The following values are all machine-learning estimates of the named functional's results, rather than calculations or measurements. Some random noise has been added.

The surrogate HSE06 data give the stepwise interstitial binding energy for an interstitial Pd atom held at a cluster of two Bi substituted next to a vacancy in Ge (Fd-3m) (remark: all defects neutral) as 1.83 eV.
For the La_Si substitutional defect in the first coordination shell of one Cl atom in an interstitial position in silicon, the pair binding strength (energy by which the neutral pair lies below its separate neutral constituents) expected from surrogate HSE06 is 2.3 eV.
The predicted binding energy (cost of moving the two defects far apart, all species neutral) for a monovacancy next to a substitutional S atom in germanium, using surrogate HSE06, is about 2.3 eV.
The entry for an interstitial Pt atom trapped by a vacant site bordered by four Zn in substitutional positions in Ge records the surrogate HSE06 trapping energy (energy released when the neutral cluster binds one more neutral interstitial) as about 2.2 eV.
For the pair binding energy (neutral charge states, negative if unbound) for Ta on a host lattice site and substitutional In side by side in germanium, the surrogate HSE06 value is 0.4 eV.
Estimated neutral-interstitial binding energy for the As4V complex in Si (Fd-3m) with a single S interstitial attached (surrogate HSE06): 0.73 eV.
We consider a complex of the Cr_i defect and a single La atom replacing Si at nearest-neighbour separation in SiGe, ordered as zinc blende (the real alloy is random) (remark: all defects neutral), for which the surrogate HSE06 pair binding energy is about 2.1 eV.
For the nearest-neighbour pair of Mn at an interstitial site and C at an interstitial site in Ge (Fd-3m), the surrogate HSE06 binding energy (neutral pair relative to its separate neutral parts, positive if bound) is 2.6 eV.
